Estimated by a model fitted to DFT

With ML-estimated r2SCAN+rVV10, we obtain for a Pnnm RuP2 (010)/R-3c TeO3 (01-12) junction an ideal work of separation of 3.1 J/m^2.
Calculations on a Cmc21 SrBi2Ta2O9 (100)/Fd-3m MgAl2O4 (100) junction with ML-estimated r2SCAN+rVV10 yield an ideal work of separation of 3.83 J/m^2.
Calculations on a Fm-3m LuS (100)/P-421c Pd4S (110) junction with ML-estimated r2SCAN+rVV10 yield an ideal work of separation of 3.21 J/m^2.
With ML-estimated r2SCAN+rVV10, we obtain for the Al3Sc (111)/Ta-terminated Ta2AlC (0001) interface (remark: this method has passed no lab check, and failed one on pairs that react) an ideal work of separation of 3.94 J/m^2.
Calculations on a Pmmn Ag3Sn (100)/Fd-3m YRh2 (111) junction with ML-estimated r2SCAN+rVV10 yield an ideal work of separation of 2.62 J/m^2.
With ML-estimated r2SCAN+rVV10, we obtain for an I-42m Zr3GeO8 (101)/Pmn21 Ag3PS4 (100) junction an ideal work of separation of 0.94 J/m^2.
With ML-estimated r2SCAN+rVV10, we obtain for I4/mmm La2O2Te(102) on I-4 ZnAl2Se4(001) an ideal work of separation of 1.19 J/m^2.
Calculations on an I4/mcm Hf2Si (101)/Pnma NiGe (001) junction with ML-estimated r2SCAN+rVV10 yield an ideal work of separation of 3.29 J/m^2.